# Estimates from a network trained on simulations (not calculations)

We ran ML-HSE06 on a learned potential's paths on sodium vacancy migration in NaO8Sb3 (C2/c) (ion charge: 1, path: the easiest) and found that its migration energy is 1.82 eV.
When aluminum vacancy migration in Al7N6O2Rb (Pnma) (ion charge: 3, path: the easiest) is calculated with ML-r2SCAN on a learned potential's paths, the migration energy is 2.00 eV.